ML estimates for real and hypothetical materials

- CoInSc2 [P4/mmm], (210)-oriented surface: ML-BEEF-vdW, on RPBE's structures E_ads(S) from BEEF-vdW -3.14 eV
- glassy P60Ti33C7: ML-DFT (r2SCAN) (remark: a learned potential made the glass) energy of formation -0.61 eV/atom
- amorphous SiO2/HfO2 with an oxide layer of 50% Yb and 50% Y: ML-DFT (r2SCAN) (remark: a learned potential made the glass; this method failed a lab check; the HfO2 is largely crystalline) ΔVT -0.336 V
- Ir2SnY [P6_3/mmc], neutral V_Y, μ_Y at the Y-rich limit: ML-DFT (r2SCAN) formation energy 4.58 eV
- Ba2GeS4 [Pmn2_1], (110)-oriented surface, from the bulk band edges: ML-DFT (r2SCAN) ionization potential (IP) 5.49 eV
- Mg2SbPd3 [P63/mmc], Sb and Pd on each other's sites, charge: 0: ML-DFT (r2SCAN) swap energy ΔE_swap for two nearby atoms 1.59 eV
- Cd in hcp Co at 450 K: ML-DFT (r2SCAN) free energy of solute segregation to grain boundaries -0.60 eV
- AlNiPdTe4 [P3m1], (0001)-oriented surface: ML-BEEF-vdW, on RPBE's structures E_ads(Cl) from BEEF-vdW 0.30 eV